{"compound": "amorphous Hf61Co39 oxide", "method": "ML-r2SCAN+rVV10", "remark": "a learned potential made the glass", "density ρ [g/cm^3]": 8.43}
{"compound": "amorphous Ge82Cr18 oxide", "method": "ML-r2SCAN+rVV10", "remark": "a learned potential made the glass", "density ρ [g/cm^3]": 3.70}
{"compound": "amorphous Ni88Y12", "method": "ML-DFT (r2SCAN)", "remark": "a learned potential made the glass", "density ρ [g/cm^3]": 8.23}
{"compound": "amorphous Se62Sb24Sn14", "method": "ML-r2SCAN+rVV10", "remark": "a learned potential made the glass", "density ρ [g/cm^3]": 5.25}
{"compound": "amorphous Se50As37Ba13", "method": "ML-r2SCAN+rVV10", "remark": "a learned potential made the glass", "density ρ [g/cm^3]": 4.71}
{"compound": "amorphous HfO2-Lu2O3-SiO2 (molar ratio 82.5:5.8:11.6)", "method": "ML-r2SCAN+rVV10", "remark": "a learned potential made the glass", "density ρ [g/cm^3]": 8.70}
{"compound": "amorphous TeO2-Al2O3 (molar ratio 80.2:19.8)", "method": "ML-r2SCAN+rVV10", "remark": "a learned potential made the glass", "density ρ [g/cm^3]": 4.87}
{"compound": "amorphous In70B30 oxynitride with 59% N", "method": "ML-r2SCAN+rVV10", "remark": "a learned potential made the glass", "density ρ [g/cm^3]": 5.90}
{"compound": "amorphous B2O3-La2O3-SiO2 (molar ratio 49.1:23.3:27.6)", "method": "ML-r2SCAN+rVV10", "remark": "a learned potential made the glass", "density ρ [g/cm^3]": 3.70}
{"compound": "amorphous Ge58In15Te15Se12", "method": "ML-r2SCAN+rVV10", "remark": "a learned potential made the glass", "density ρ [g/cm^3]": 5.52}
{"compound": "amorphous Si52B28P20 oxide", "method": "ML-r2SCAN+rVV10", "remark": "a learned potential made the glass", "density ρ [g/cm^3]": 2.19}
{"compound": "amorphous Al79Hf14Si7", "method": "ML-DFT (r2SCAN)", "remark": "a learned potential made the glass", "density ρ [g/cm^3]": 5.15}
{"compound": "amorphous TiO2-HfO2-MgO (molar ratio 70:16:14)", "method": "ML-r2SCAN+rVV10", "remark": "a learned potential made the glass", "density ρ [g/cm^3]": 4.89}
{"compound": "amorphous In19Ge12Se29Te40", "method": "ML-r2SCAN+rVV10", "remark": "a learned potential made the glass", "density ρ [g/cm^3]": 5.38}
{"compound": "amorphous Sn69Si18Ga13 oxide", "method": "ML-r2SCAN+rVV10", "remark": "a learned potential made the glass", "density ρ [g/cm^3]": 5.65}
{"compound": "amorphous ZnO-HfO2-Ga2O3-WO3 (molar ratio 83.5:10.3:3.1:3.1)", "method": "ML-r2SCAN+rVV10", "remark": "a learned potential made the glass", "density ρ [g/cm^3]": 6.21}
{"compound": "amorphous Si50Ta34Y16 oxide", "method": "ML-r2SCAN+rVV10", "remark": "a learned potential made the glass", "density ρ [g/cm^3]": 4.69}
{"compound": "amorphous Ge49Si27Se24", "method": "ML-r2SCAN+rVV10", "remark": "a learned potential made the glass", "density ρ [g/cm^3]": 4.38}
{"compound": "amorphous Si0.91Zr0.09O1.04N0.64", "method": "ML-r2SCAN+rVV10", "remark": "a learned potential made the glass", "density ρ [g/cm^3]": 2.88}
{"compound": "amorphous Mo88Ga12 oxide", "method": "ML-r2SCAN+rVV10", "remark": "a learned potential made the glass", "density ρ [g/cm^3]": 4.55}
{"compound": "amorphous Se72Si26K2", "method": "ML-r2SCAN+rVV10", "remark": "a learned potential made the glass", "density ρ [g/cm^3]": 3.47}
{"compound": "amorphous SiO2-ZrO2-Al2O3 (molar ratio 78.1:17.7:4.2)", "method": "ML-r2SCAN+rVV10", "remark": "a learned potential made the glass", "density ρ [g/cm^3]": 2.70}
{"compound": "amorphous Al2O3-SiO2-ZrO2 (molar ratio 32.5:54.3:13.2)", "method": "ML-r2SCAN+rVV10", "remark": "a learned potential made the glass", "density ρ [g/cm^3]": 2.97}
{"compound": "amorphous Si73Al23Na4 oxide", "method": "ML-r2SCAN+rVV10", "remark": "a learned potential made the glass", "density ρ [g/cm^3]": 2.33}